Estimated by a model fitted to DFT

1. P6/mmm MgB2(10-10) on C2/m CuNbO3(110): surrogate r2SCAN+rVV10 (remark: this method failed a lab check: work of separation) work of separation 2.8 J/m²
2. F-43m AlAs(110)/Fm-3m CeO2(110): surrogate r2SCAN+rVV10 work of separation 2 J/m²
3. Fd-3m ZnCr2O4(110)/P-4m2 InGaAs2(112) [zincblende (110)]: surrogate r2SCAN+rVV10 work of separation 1.3 J/m²
4. P4/mmm BaNb4O6(001)/P6/mmm AlB2(10-12): surrogate r2SCAN+rVV10 work of separation 2.1 J/m²